Estimates, from a fitted model

Table. ML-estimated forbidden gap [electronvolts].
Ta3Br8 | 0.72
B0.75C0.25 | 1.69
HgSb2Se4 | 1.05
Eu0.31Sb1.69Te3 | 0.30
Cs1.88Rb0.12Se8Sn3Zn | 2.07
CuPtC4N4 | 3.37
YAgF4 | 5.73
Na2CaH4Se2O10 | 4.92
CoC0.9S0.952N0.952Br0.1 | 2.48
Ho4S7 | 2.29
AsBaK | 1.03
HgCs2S2H4O2 (Cccm, orthorhombic) | 3.01
AlZnLiO3 | 5.33
Pr4Ge2S3O7 | 3.23
TaSr5N5 | 1.70
AsSiTe3 | 0.77